Surrogate-model predictions (not calculations):

hexagonal MoSe2(0001) covered by orthorhombic CsS(010), fit 2 | ML-r2SCAN+rVV10 | dipole-induced potential shift at the interface: -0.78 eV